Values estimated by a neural network for materials that may not exist:

Formula; Space group; Functional; Result
HgSbP2S6; P21; ML-r2SCAN+rVV10; modulus of rigidity 12.6 GPa
Ba7ZnMn16F48; P31m, No. 157; ML-hybrid DFT (HSE06); estimated energy gap 4.46 eV